Estimated by a model fitted to DFT

According to ML-r²SCAN+rVV10, a Ti8C5(0001)/SiS2(100) stack (remark: this method failed a lab check: work of separation) has an ideal work of separation of 2.54 J m-2. At the ML-r²SCAN+rVV10 level, a Ni(100)/Nb2Se(001) stack shows an ideal work of separation of 2.54 J m-2. At the ML-r²SCAN+rVV10 level, Cmc21 MoP2(010) on P63mc ZnO(11-20) (remark: this method failed a lab check: work of separation) shows an ideal work of separation of 1.16 J m-2. According to ML-r²SCAN+rVV10, an YbSi2(11-20)/HfTe5(010) stack has an ideal work of separation of 0.52 J m-2. According to ML-r²SCAN+rVV10, W(110) on WO3(−101) (monoclinic tungsten trioxide structure) (remark: this method failed a lab check: a work of adhesion's change between two substrates) has an ideal work of separation of 1.37 J m-2. According to ML-r²SCAN+rVV10, a HfSi2(021)/hexagonal NbN(10-10) stack has an ideal work of separation of 1.79 J m-2. According to ML-r²SCAN+rVV10, a tetragonal ZrO2(001)/ZnPdF6(0001) stack has an ideal work of separation of 0.51 J m-2. According to ML-r²SCAN+rVV10, a Na(110)/GaN(10−10) stack (remark: this method failed its lab check) has an ideal work of separation of 1.07 J m-2. According to ML-r²SCAN+rVV10, an Y2BiO2(001)/ScSe(100) stack has an ideal work of separation of 1.36 J m-2. According to ML-r²SCAN+rVV10, a ZrSiS(001)/Pd4Se(001) stack has an ideal work of separation of 1.93 J m-2. At the ML-r²SCAN+rVV10 level, a Zr3Si(110)/Cs(110) stack shows an ideal work of separation of 0.81 J m-2. According to ML-r²SCAN+rVV10, a PdCu3(110)/cubic C(100) stack (remark: this method failed a lab check: work of separation) has an ideal work of separation of 2.7 J m-2. According to ML-r²SCAN+rVV10, a TiN(001)/NbSi2(11−21) stack (remark: this method has passed no lab check, and failed one on pairs that react) has an ideal work of separation of 2.28 J m-2. According to ML-r²SCAN+rVV10, a Ti5Si4(001)/BaZrO3(100) stack (remark: this method failed a lab check: work of separation) has an ideal work of separation of 1.93 J m-2. According to ML-r²SCAN+rVV10, a TiAlN2(001) [rock salt (100)]/NaCl(100) stack (remark: this method failed a lab check: work of separation) has an ideal work of separation of 0.5 J m-2. According to ML-r²SCAN+rVV10, Fm-3m YB12(110) on Cmcm CaTi2O4(001) has an ideal work of separation of 2.48 J m-2.